# Predictions of a model fitted to DFT for real and hypothetical materials

With ML-r²SCAN, we obtain for Cu2ScGe2 (I4/mmm, No. 139) a vibrational Helmholtz energy A_vib at 50 K of 30.7 meV atom⁻¹.
With ML-r²SCAN, we obtain for Zn9Co6LaCa2 (P6/mmm, No. 191) a bulk modulus under hydrostatic loading of 89 GPa.
Calculations on Rb2Mg3S4 (Ibam) (at 300 K) with ML-r²SCAN yield a 50% thermal conductivity accumulation frequency of 62.3 1/cm.
Calculations on Mg2Sc2Fe3SiAsRh3 (P63/mcm, No. 193) with ML-r²SCAN yield a reflectivity at 450 nm of 49.9 %.
Calculations on Os6Sc4O19 (I23, No. 197) with ML-r²SCAN yield a C44 of 44.9 GPa.
With ML-r2SCAN+U, we obtain for Ce2Ge3O9 (P-1, No. 2) a magnetic moment per atom of 0.085 μB per atom.
Calculations on Re3Ni4Pd4 (Immm, No. 71) with ML-r²SCAN yield a real part of the dielectric constant at a wavelength of 633 nm of -5.7.
With ML-r²SCAN, we obtain for TaAlO4 (Pnc2, No. 30) a maximum piezoelectric energy-harvesting figure of merit (FOM) of 18.18 GPa.
With ML-r²SCAN, we obtain for RaSi6N8 (Imm2, No. 44) an E_g (r2SCAN, no SOC) of 3.85 eV.
With ML-r²SCAN, we obtain for ScNiRh2 (P4/mmm) a root mean square (RMS) electron velocity on the Fermi surface of 4.50 ×10⁵ m/s.
Calculations on ZrSrNSF (Amm2, No. 38) with ML-HSE06 yield an estimated E_g^dir (with SOC) of 2.67 eV.
Calculations on Sn2Mn2Sc (I4/mmm, No. 139) with ML-r²SCAN yield a maximum sphere-projected spin moment of 3.79 μ_B.
With ML-r2SCAN+U, we obtain for Ni3VO5 (P2/m) (at 300 K) an off-diagonal contribution to lattice thermal conductivity in percent of 3.6.
With ML-r2SCAN+rVV10, we obtain for Na5LiRh6S12 (P1, No. 1) a magnetic moment per atom of 0.000 μB per atom.
Calculations on C8H2O4I4 (Cc) with ML-r2SCAN+rVV10 shifted to the HSE06 gap yield a refractive index n (λ = 589 nm) of 2.04.
Calculations on Zn3ScCa4 (R-3m, No. 166) with ML-r²SCAN yield a ratio of bulk to shear moduli (K/G) of 1.61.